Surrogate-model predictions

formula & theory & remark & ideal work of separation [J/m2] \\
\hline
ZnO$_2$H$_2$ (001) [P2$_1$2$_1$2$_1$] deposited on Si$_2$CN$_4$ (100) [Aea2] & estimated r²SCAN+rVV10 & - & 1.53 \\
CuSe$_2$ (010) [Pnnm] deposited on Ru (10$\bar{1}$0) [P6$_3$/mmc] & estimated r²SCAN+rVV10 & - & 2.99 \\
Ce(111) on PbO(001) (litharge structure) & estimated r²SCAN+rVV10 & this method failed a lab check: a work of adhesion's change between two substrates & 0.7 \\
Pnma Fe3C(010) on P63/mmc SrAgP(0001) & estimated r²SCAN+rVV10 & this method failed a lab check: work of separation & 2.21 \\
ScGe$_2$ (021) [Cmcm] deposited on AgBr (110) [Fm$\bar{3}$m] & estimated r²SCAN+rVV10 & this method failed a lab check: work of separation & 1.04 \\
LaRh (001) [Cmcm] deposited on CoGa (111) [Pm$\bar{3}$m] & estimated r²SCAN+rVV10 & - & 3.2 \\
NbPd$_3$ (001) [I4/mmm] deposited on La$_2$O$_2$Se (01$\bar{1}$1) [P$\bar{3}$m1] & estimated r²SCAN+rVV10 & this method failed a lab check: work of separation & 2.08 \\
Fe$_3$Al (110) [Fm$\bar{3}$m] deposited on Zr$_3$Te (101) [I$\bar{4}$] & estimated r²SCAN+rVV10 & - & 2.5 \\
W (111) [Im$\bar{3}$m] deposited on Co$_2$MnSi (111) [Fm$\bar{3}$m] & estimated r²SCAN+rVV10 & - & 5.22 \\
LaZn (110) [Pm$\bar{3}$m] deposited on CuAl (11$\bar{2}$) [C2/m] & estimated r²SCAN+rVV10 & - & 2.37 \\
TaRu (101) [P4/mmm] deposited on Sr$_4$As$_2$O (101) [I4/mmm] & estimated r²SCAN+rVV10 & this method failed a lab check: work of separation & 1.77 \\
CuAl$_2$ (110) [I4/mcm] deposited on MnSb (10$\bar{1}$0) [P6$_3$/mmc] & estimated r²SCAN+rVV10 & - & 1.52 \\